non-crystalline Hf (mass density 3.289 g cm⁻³) by ML-r²SCAN+rVV10 (remark: a learned potential made the glass) => formation energy per atom 0.29 eV atom⁻¹
amorphous Ta36Hf30Zr19Al15 oxide by ML-r²SCAN+rVV10 (remark: a learned potential made the glass) => formation energy per atom -3.37 eV atom⁻¹
non-crystalline Mo0.56Zr0.44 by ML-r2SCAN (remark: a learned potential made the glass) => formation energy per atom 0.17 eV atom⁻¹
amorphous Co57B20Si23 by ML-r2SCAN (remark: a learned potential made the glass) => formation energy per atom -0.14 eV atom⁻¹
amorphous Co52P19Ba20B9 by ML-r2SCAN (remark: a learned potential made the glass) => formation energy per atom -0.27 eV atom⁻¹
B–N–H glass (87 at.% B, 8 at.% N and 5 at.% H, mass density 1.861 g cm⁻³) by ML-r²SCAN+rVV10 (remark: a learned potential made the glass) => formation energy per atom 0.11 eV atom⁻¹
non-crystalline Co0.66As0.34 by ML-r²SCAN+rVV10 (remark: a learned potential made the glass) => formation energy per atom -0.05 eV atom⁻¹
Hf0.67As0.04S0.29 glass by ML-r²SCAN+rVV10 (remark: a learned potential made the glass) => formation energy per atom -0.91 eV atom⁻¹
amorphous Ag4In58Te38 by ML-r²SCAN+rVV10 (remark: a learned potential made the glass) => formation energy per atom -0.18 eV atom⁻¹
Al0.78Sn0.12In0.1O1.56 glass by ML-r²SCAN+rVV10 (remark: a learned potential made the glass) => formation energy per atom -2.84 eV atom⁻¹
B0.56Si0.37Ba0.07O1.65 glass by ML-r²SCAN+rVV10 (remark: a learned potential made the glass) => formation energy per atom -2.76 eV atom⁻¹
Y0.69Zn0.31O1.345 glass by ML-r²SCAN+rVV10 (remark: a learned potential made the glass) => formation energy per atom -3.21 eV atom⁻¹
BaPZrOxNy glass (Ba:P:Zr = 35:33:32, O:N = 70:30) by ML-r²SCAN+rVV10 (remark: a learned potential made the glass) => formation energy per atom -2.66 eV atom⁻¹
amorphous Ta57Pb25Ti18 oxide by ML-r²SCAN+rVV10 (remark: a learned potential made the glass) => formation energy per atom -2.82 eV atom⁻¹
amorphous Ta16S47Sb23Te14 by ML-r²SCAN+rVV10 (remark: a learned potential made the glass) => formation energy per atom -0.42 eV atom⁻¹
AlHfMgSiOxNy glass (Al:Hf:Mg:Si = 63:20:11:6, O:N = 66:34) by ML-r²SCAN+rVV10 (remark: a learned potential made the glass) => formation energy per atom -2.59 eV atom⁻¹
amorphous C68Al19Zr13 oxide by ML-r²SCAN+rVV10 (remark: a learned potential made the glass) => formation energy per atom -2.57 eV atom⁻¹
amorphous Zr51Ta49 oxide by ML-r²SCAN+rVV10 (remark: a learned potential made the glass) => formation energy per atom -3.34 eV atom⁻¹
Sb0.28P0.05Se0.61S0.06 glass by ML-r²SCAN+rVV10 (remark: a learned potential made the glass) => formation energy per atom -0.12 eV atom⁻¹
In0.4Ga0.36Sn0.24O1.62 glass by ML-r²SCAN+rVV10 (remark: a learned potential made the glass) => formation energy per atom -1.85 eV atom⁻¹
Zn0.81In0.15P0.04O1.135 glass by ML-r²SCAN+rVV10 (remark: a learned potential made the glass) => formation energy per atom -1.65 eV atom⁻¹
Si0.77Bi0.12La0.11O1.885 glass by ML-r²SCAN+rVV10 (remark: a learned potential made the glass) => formation energy per atom -2.91 eV atom⁻¹
Ta0.62N0.24H0.14 glass (mass density 2.004 g cm⁻³) by ML-r²SCAN+rVV10 (remark: a learned potential made the glass) => formation energy per atom -0.50 eV atom⁻¹
B0.33C0.56N0.11 glass (mass density 2.801 g cm⁻³) by ML-r²SCAN+rVV10 (remark: a learned potential made the glass) => formation energy per atom 0.24 eV atom⁻¹